Machine-learned estimates follow: all values approximate what the named method would give, and none is a calculation or measurement. Some random noise has been added.

For In(101)/corundum-type Al2O3(0001) with an amount of N equivalent to 1.00 ML between film and substrate (remark: this method failed a lab check: a work of adhesion's change between two substrates), the work of adhesion (energy per area to part the interface into relaxed surfaces, leaving the impurity where the energy is lower) expected from ML-estimated r2SCAN+rVV10 is 1.6 J/m2.
Estimated pair stabilization energy (energy saved by combining two neutral defects into a neutral complex) for the first-neighbour pair formed by Br substituting for As and vanadium at an interstitial site in GaAs (F-43m) (ML-estimated HSE06): 0.3 eV.
Density functional theory with ML-estimated r2SCAN+rVV10 puts the work of separation after relaxation for Ga(010) on ZrC(001) (rock salt structure) with 10.0 atoms/nm² of F where the two meet (remark: this method has passed no lab check, and failed one on pairs that react) at about 1.6 J/m².
Here the relaxed work of separation (impurity left on the energetically preferred surface) for Re(0001)/CrB-type VB(111) with 10.5 atoms/nm² of F between film and substrate (remark: not checked against measurements) is given by ML-estimated r2SCAN as 0.80 J/m2.
ML-estimated r2SCAN+rVV10 | TiN(110) (rock salt structure) covered first with N impurities at 1.2e15 cm⁻² and then with W(110) (remark: this method has passed no lab check, and failed one on pairs that react) | work of separation after relaxation | 2.9 J/m2
Modelling H substituting for O paired with Bi at a site normally held by O at nearest-neighbour distance in wurtzite ZnO (remark: all defects neutral) with ML-estimated HSE06, one finds that the defect-pair binding energy is 0.7 eV.
For the nearest-neighbour pair of interstitial H and the P-on-Si substitution in SiGe (F-43m), ML-estimated HSE06 gives the defect-pair binding energy (all species neutral, positive for attraction) as 0.9 eV.
With exchange and correlation described by ML-estimated HSE06, the association energy (energy released on pairing, with all species neutral) for the Hf interstitial immediately neighbouring interstitial Hf in Ge is 2.0 eV.
